| Crystal | Symmetry | Case | Functional | Remark | Result |
|---|---|---|---|---|---|
| amorphous gallium indium tin zinc oxide (In/(Ga+In+Sn+Zn) = 0.27, Sn/(Ga+In+Sn+Zn) = 0.23, Zn/(Ga+In+Sn+Zn) = 0.19) | - | - | ML-r²SCAN+rVV10 | a learned potential made the glass | dens. 6.16 g/cm3 |
| Am<sub>2</sub>(TiN<sub>2</sub>)<sub>3</sub> | C2/m, monoclinic | - | ML-DFT-r2SCAN | - | E<sub>f</sub> -1.54 eV/atom |
| KNdF<sub>4</sub> | P4/nbm, tetragonal | - | ML-r²SCAN+rVV10 | - | E<sub>f</sub> -3.91 eV/atom |
| Ca<sub>3</sub>TeO<sub>6</sub> | Pna2<sub>1</sub>, orthorhombic | - | ML-DFT-HSE06 | - | predicted band gap 5.32 eV |
| GaN (10-10) with a V<sub>3</sub>B<sub>2</sub> overlayer | - | - | ML-r²SCAN with HSE06 band edges | this method failed a lab check | electron Schottky barrier 0.81 eV |
| AgCr(SeO<sub>3</sub>)<sub>2</sub> | Pna2<sub>1</sub>, orthorhombic | - | ML-r²SCAN+rVV10 | - | hole effective mass m<sub>p</sub>* 5.7 m_e |
| monolayer MoSe2 on Ti3C2Cl2 | - | - | ML-r²SCAN+rVV10 with HSE06 band edges | this method failed a lab check | electron Schottky barrier 0.82 eV |
| HfVCdC | P-3m1 | (10-10) surface | ML-DFT-r2SCAN | - | electron work function 3.92 eV |